Output of a DFT surrogate for possibly hypothetical materials (not calculations)

CuPd(110) on a scheelite-type SrMoO4(001) substrate / ML-r2SCAN+rVV10 with HSE06 band edges / Schottky barrier height for electrons: 1.20 eV
Fe(110) on CaMoO4(112) (scheelite structure) / ML-r2SCAN+rVV10 with HSE06 band edges / Schottky barrier height for electrons: 0.64 eV
Sn(100) on a Si-terminated X1 oxyorthosilicate-type La2SiO5(010) substrate / ML-r2SCAN+rVV10 with HSE06 band edges / Schottky barrier height for electrons: 2.24 eV
Pt(111) on Al2SiO5(101) (andalusite structure) / ML-r2SCAN+rVV10 with HSE06 band edges / Schottky barrier height for electrons: 3.68 eV
Os(0001) on a Ga2O3(11−20) (corundum type) substrate / ML-r2SCAN+rVV10 with HSE06 band edges / Schottky barrier height for electrons: 1.14 eV
V(110) on a monoclinic tungsten trioxide-type WO3(001) substrate / ML-r2SCAN+rVV10 with HSE06 band edges / Schottky barrier height for electrons: -0.01 eV
RuAl(110) on Ti-ended CaTiO3(010) (orthorhombic perovskite structure) / ML-r2SCAN+rVV10 with HSE06 band edges / Schottky barrier height for electrons: 0.48 eV
Ga(010) on a rhombohedral perovskite-type LaAlO3(11−20) substrate / ML-r2SCAN+rVV10 with HSE06 band edges / Schottky barrier height for electrons: 1.45 eV
W(110) on La2O3(0001) (A-type sesquioxide structure) / ML-r2SCAN+rVV10 with HSE06 band edges / Schottky barrier height for electrons: 1.45 eV
Ga(010) on a rock salt-type LiF(001) substrate / ML-r2SCAN+rVV10 with HSE06 band edges / Schottky barrier height for electrons: 6.44 eV
CuZn(110) on an orthorhombic perovskite-type CaTiO3(100) substrate / ML-r2SCAN+rVV10 with HSE06 band edges / Schottky barrier height for electrons: 0.22 eV
TiAl(101) on a berlinite-type AlPO4(10−12) substrate / ML-r2SCAN+rVV10 with HSE06 band edges / Schottky barrier height for electrons: 2.55 eV
NiAl(110) on SrSnO3(001) (orthorhombic perovskite structure) / ML-r2SCAN+rVV10 with HSE06 band edges / Schottky barrier height for electrons: 0.08 eV
Pt3Sn(111) on a bixbyite-type Sc2O3(110) substrate / ML-r2SCAN+rVV10 with HSE06 band edges / Schottky barrier height for electrons: 2.86 eV
Rh(001) on a rhombohedral perovskite-type LaAlO3(10−14) substrate / ML-r2SCAN+rVV10 with HSE06 band edges / Schottky barrier height for electrons: 2.05 eV
Co(0001) on CaMoO4(001) (scheelite structure) / ML-r2SCAN+rVV10 with HSE06 band edges / Schottky barrier height for electrons: 0.72 eV
Ag(001) on a paratellurite-type TeO2(100) substrate / ML-r2SCAN+rVV10 with HSE06 band edges / Schottky barrier height for electrons: 1.46 eV
Zn(0001) on In2O3(01−12) (corundum structure) / ML-r2SCAN+rVV10 with HSE06 band edges / Schottky barrier height for electrons: -0.23 eV
Co(0001) on ZnF2(110) (rutile structure) / ML-r2SCAN+rVV10 with HSE06 band edges / Schottky barrier height for electrons: 1.70 eV
Cd(0001) on an ilmenite-type ZnTiO3(0001) substrate / ML-r2SCAN+rVV10 with HSE06 band edges / Schottky barrier height for electrons: 1.71 eV
V(110) on a SiO2(0001) (quartz type) substrate / ML-r2SCAN+rVV10 with HSE06 band edges / Schottky barrier height for electrons: 2.17 eV
Pd(001) on a B-type pentoxide-type Ta2O5(110) substrate / ML-r2SCAN+rVV10 with HSE06 band edges / Schottky barrier height for electrons: 2.34 eV
Sn(100) on a pseudobrookite-type Ta3N5(011) substrate / ML-r2SCAN+rVV10 with HSE06 band edges / Schottky barrier height for electrons: 0.00 eV
RuAl(110) on a K2NiF4-type Sr2TiO4(001) substrate / ML-r2SCAN+rVV10 with HSE06 band edges / Schottky barrier height for electrons: 0.45 eV
Co(0001) on TeO2(101) (paratellurite structure) / ML-r2SCAN+rVV10 with HSE06 band edges / Schottky barrier height for electrons: 1.79 eV
Na(110) on a pseudobrookite-type Ta3N5(110) substrate / ML-r2SCAN+rVV10 with HSE06 band edges / Schottky barrier height for electrons: 0.02 eV
Cu(111) on Sn-ended CaSnO3(010) (orthorhombic perovskite structure) / ML-r2SCAN+rVV10 with HSE06 band edges / Schottky barrier height for electrons: 1.44 eV
Pd(001) on Na2O(111) (antifluorite structure) / ML-r2SCAN+rVV10 with HSE06 band edges / Schottky barrier height for electrons: 2.50 eV
Re(0001) on CaO(001) (rock salt structure) / ML-r2SCAN+rVV10 with HSE06 band edges / Schottky barrier height for electrons: 2.47 eV
CuPd(110) on a C(111) (diamond type) substrate / ML-r2SCAN+rVV10 with HSE06 band edges / Schottky barrier height for electrons: 3.86 eV
Ni(111) on a lithium niobate-type LiTaO3(10−10) substrate / ML-r2SCAN+rVV10 with HSE06 band edges / Schottky barrier height for electrons: 1.57 eV
Mo(110) on a Ti-terminated orthorhombic perovskite-type CaTiO3(010) substrate / ML-r2SCAN+rVV10 with HSE06 band edges / Schottky barrier height for electrons: 0.30 eV